Output of a DFT surrogate for known or invented materials

formula; space group; case; theory; remark; result
cubic cobalt aluminide; Pm-3m, No. 221; (110) facet; ML-BEEF-vdW, on RPBE's structures; -; E_ads(H) from BEEF-vdW -0.6 eV
amorphous zirconium niobium oxide (Zr0.58Nb0.42O2.21); -; -; ML-r2SCAN+rVV10; a learned potential made the glass; Young's modulus 110 GPa